Machine-learning estimates, not calculations

| Compound | Case | Method | Remark | Result |
|---|---|---|---|---|
| beta-SiC | interstitial Li next to In at a site normally held by C | ML-HSE06 | - | binding energy with the Fermi level at the valence band's top -0.14 eV |
| w-AlN | nearest-neighbor pair of an extra, interstitial Co atom and a Se_N substitution | ML-HSE06 | shallow levels aren't counted | E(+2/+1) − E_VBM 3.79 eV |
| monoclinic HfO2 | Ba on Hf's site next to Sr on Hf's site | surrogate HSE06 | shallow levels aren't counted | (-2/-4) level measured from the valence band maximum 2.27 eV |
| β-Ga2O3 | complex of a vacant Ga site and a C atom at an interstitial site | estimated HSE06 | - | association energy for v_Ga(-2) + C_i(+2) → v_Ga–C_i(0) 4.67 eV |